These notes report only estimates from a machine-learned model of what the named methods would give, not calculations or measurements. Some random noise has been added.

The value we adopt for the ML-HSE06 association energy for neutral pair from neutral constituents (positive means attraction) of the Y-Nb pair (Y_Si–Nbᵢ) in zinc-blende SiGe (an ordered alloy) is about 2.1 eV.
Using ML-HSE06, we find that the cluster binding energy (isolated neutral vacancy and dopants minus the neutral cluster) for the In2BiV cluster in diamond-cubic Ge (Fd$\bar{3}$m) is 3.6 eV.
We report the ML-HSE06 binding energy of the complex for neutral pair from neutral constituents (> 0 is attractive) for the S–Cr complex (S_Si–Cr_i) in diamond cubic Si (Fd-3m) as 0.8 eV.
In this work, the work of separation (relaxed separated slabs minus the joined interface, per unit area, with the impurity on its preferred side) for the interface between osmium(0001) and yttrium fluoride (001) containing nitrogen impurities at 8.0e14 cm⁻² (remark: not checked against measurements) at the ML-r2SCAN level is 0.41 J/m2.
If ML-r2SCAN is used for an extra zinc atom between lattice sites at the interface that germanium(111) forms with palladium monosilicide (remark: an idealized interface), the resulting minimum segregation energy (interface minus semiconductor interior, at the most favourable site) is -2.5 eV.
The interfacial dopant segregation energy that ML-r2SCAN assigns to an interface between a-HfSiO4 and silicon(001) containing sodium at an interstitial site (remark: an idealized interface; a learned potential made the glass) is -3.61 eV.
